monoclinic KLiSrBr4 (No. 11) by ML-r2SCAN+rVV10 => predicted lowest direct bandgap 4.93 eV
C7H7AlNO6 (C2/c) by ML-r2SCAN+rVV10 => predicted lowest direct bandgap 3.41 eV
orthorhombic Ac3BSe6 (No. 36) by ML-HSE06 => predicted lowest direct bandgap 2.54 eV
rhombohedral LiRuF6 (No. 148) by ML-r2SCAN => predicted lowest direct bandgap 2.00 eV